Approximate values: calculated results with some random noise added.

This section concerns Sr_La–v_O in hexagonal lanthanum oxide (P3̄m1, no. 164), whose pair binding energy for neutral pair from neutral constituents (energy cost of separating the pair) in approximate HSE06 is about 3.85 eV.
The pair binding energy for neutral pair from neutral constituents (energy cost of separating the pair) that approximate HSE06 assigns to Al_Zn–Hᵢ in zinc oxide (ZnO) is about -1.1 eV.
The table lists the approximate HSE06 pair binding energy for neutral pair from neutral constituents (energy cost of separating the pair) for C_N–O_N in beta-silicon nitride (P6₃/m, no. 176) (remark: the host may rearrange around O_N(0)) as 2.2 eV.
Approximate HSE06 | Mg_Ga–Zn_Ga in gallium arsenide (GaAs) (remark: Mg_Ga–Zn_Ga(-1) may not be converged) | pair binding energy for neutral pair from neutral constituents (energy cost of separating the pair) | -0.59 eV
The approximate HSE06 pair binding energy for neutral pair from neutral constituents (energy cost of separating the pair) for B_Si–Ge_Si in alpha-quartz silica (P3₂21, no. 154) is -0.47 eV.
Note on Hf_Zr–v_O in baddeleyite (zirconia): pair binding energy for neutral pair from neutral constituents (energy cost of separating the pair) with approximate HSE06 is about 0.32 eV.
System: Oᵢ–Oᵢ in corundum (alumina); functional: approximate HSE06; pair binding energy for neutral pair from neutral constituents (energy cost of separating the pair): about -0.02 eV.
For reference, the approximate HSE06 pair binding energy for neutral pair from neutral constituents (energy cost of separating the pair) for In_Ga–Te_As in gallium arsenide (GaAs) is about -0.01 eV.
Checked the approximate HSE06 pair binding energy for neutral pair from neutral constituents (energy cost of separating the pair) for Ba_Hf–La_Hf in baddeleyite-type hafnium oxide (remark: the host may rearrange around Ba_Hf–La_Hf(0); the host may rearrange around Ba_Hf(0)) and got about 0.68 eV.
The approximate HSE06 number for the pair binding energy for neutral pair from neutral constituents (energy cost of separating the pair) of In_Zn–v_Se in zinc selenide (ZnSe) is 1.12 eV.
